Predictions of a model fitted to DFT for materials that may not exist:

Compound & Space group & Functional & Result \\
\hline
Hf3TiSi2Bi6 & Amm2 & ML-DFT-r2SCAN & ħω_p 3.38 eV \\
tetragonal Ca$_{18}$In$_8$Si$_6$Sn$_3$B$_2$ & P4mm & ML-DFT-r2SCAN & ħω_p 2.29 eV \\
orthorhombic LaFe$_2$Sb & Pnma & ML-DFT-r2SCAN & ħω_p 1.63 eV \\
In4BiAs4 & P-3m1 & ML-r2SCAN+rVV10, from the Fermi surface & direction-averaged plasma frequency 2.79 eV \\